# Learned estimates of DFT results (not first-principles results)

Hf2GeO6 (space group P2/m) / ML-r2SCAN / electron effective mass m* 0.81 m0
Mg2SbAs2 (space group P2_12_12_1) / ML-r2SCAN / electron effective mass m* 0.49 m0
ZnMnTeO6 (space group P-31c) / ML-r2SCAN+U / electron effective mass m* 2.8 m0
Li5VNi2BMoO11 (space group P2_1) / ML-r2SCAN+U / electron effective mass m* 9.7 m0
LiNiTiO4 (space group Imma) / ML-r2SCAN+U / electron effective mass m* 1.79 m0
BiInO3 (space group Cmc2_1) / ML-r2SCAN / electron effective mass m* 0.92 m0
C4H3ClN2 (space group P2_1/c) / ML-r2SCAN+rVV10 / electron effective mass m* 4.4 m0
AuCrS2 (space group R-3m) / ML-r2SCAN+rVV10 / electron effective mass m* 0.62 m0
Mg3In2Si3O12 (space group Pnma) / ML-r2SCAN / electron effective mass m* 0.41 m0
Tl4CoO8 (space group C2/c) / ML-r2SCAN+U / electron effective mass m* 0.28 m0
Li4US5 (space group I4/m) / ML-r2SCAN+rVV10 / electron effective mass m* 11.6 m0
C10H12BrNO3S (space group P2_1) / ML-r2SCAN+rVV10 / electron effective mass m* 6.2 m0
Ra2SrCa2PoF8 (space group P-6) / ML-r2SCAN+rVV10 / electron effective mass m* 0.46 m0
YSbO3 (space group R-3) / ML-r2SCAN+rVV10 / electron effective mass m* 1.14 m0
PbSn3O8 (space group C222) / ML-r2SCAN+rVV10 / electron effective mass m* 0.250 m0
Cu5Zn4Te3O18 (space group I-4m2) / ML-r2SCAN+U / electron effective mass m* 4.9 m0
CdSbAsO6 (space group P-31c) / ML-r2SCAN / electron effective mass m* 0.275 m0
DyGeSbO6 (space group P312) / ML-r2SCAN / electron effective mass m* 0.41 m0
Eu(NH3)2(BH4)2 (space group Pbcn) / ML-r2SCAN+rVV10 / electron effective mass m* 0.74 m0
MgSrCrO(AsO4)2 (space group Pnma) / ML-r2SCAN+U / electron effective mass m* 11.9 m0
Sr3B2O6 (space group R3), carriers: electrons / ML-HSE06 with spin-orbit coupling where it matters, over all directions / electron effective mass m* 0.52 m0
KBiCd2O4 (space group I-4m2) / ML-r2SCAN / electron effective mass m* 0.34 m0
Rh2Co(SO4)2(TeO3)2 (space group P-1) / ML-r2SCAN+U / electron effective mass m* 4.9 m0
NaPuO2(CO3) (space group P6_3/mmc) / ML-r2SCAN / electron effective mass m* 10.3 m0